Values estimated by a neural network for materials that may not exist (not first-principles results)

Calculations on MgTi₂O₅ (space group Cmcm) with ML-r²SCAN yield a static dielectric constant κ of 21.5. With ML-r2SCAN and r2SCAN+rVV10, we obtain for In₂SeTe₂ (space group I4₁md) a static dielectric constant κ of 8.8. With ML-r²SCAN, we obtain for AgTmO₂ (space group I4̄2d) a static dielectric constant κ of 12.0. With ML-r2SCAN and HSE06, we obtain for Na₂MnSnS₄ (space group Pc) a static dielectric constant κ of 6.39. Calculations on MgB5O7F3 (space group Cmc21) with ML-r²SCAN yield a static dielectric constant κ of 4.09. With ML-r²SCAN, we obtain for BaTeO₃ (space group P2₁) a static dielectric constant κ of 11.4. Calculations on Ca3Al25TlN28 (space group Pmn21) with ML-r2SCAN and r2SCAN+rVV10 yield a static dielectric constant κ of 9.9. With ML-r2SCAN+U+rVV10 and HSE06, we obtain for Ta₄Hg₃Mo₅O₂₆ (space group Cc) a static dielectric constant κ of 22.4. Calculations on Mg₂OCl₂ (space group Fm3̄m) with ML-r2SCAN and HSE06 yield a static dielectric constant κ of 7.9. Calculations on Be2GeS4 (space group Pnma) with ML-r²SCAN yield a static dielectric constant κ of 7.9. Calculations on CdInGaTeSe₃ (space group P1) with ML-r2SCAN and r2SCAN+rVV10 yield a static dielectric constant κ of 10.4. With ML-r2SCANh, we obtain for layered perovskite Sr₂Nb₂O₇ (space group Cmc2₁) a static dielectric constant κ of 53.9.